As6 K7 Nb1 P2 Sn2 [Pmn21, No. 31]
functional: ML-r2SCAN+rVV10
hole mass (along c): 2.32 m_e

CuCr4VOS7 [P-1], at 300 K
functional: ML-DFT (r2SCAN)
lattice thermal conductivity (c): 3.12 W/(m K)

Zn8RuAg2 [C2/m]
functional: ML-DFT (r2SCAN)
magnon bandwidth: 207 meV

Ag4 Mg3 Sn1 [R-3m, No. 166]
functional: ML-DFT (r2SCAN)
elastic constant (C44): 23.0 GPa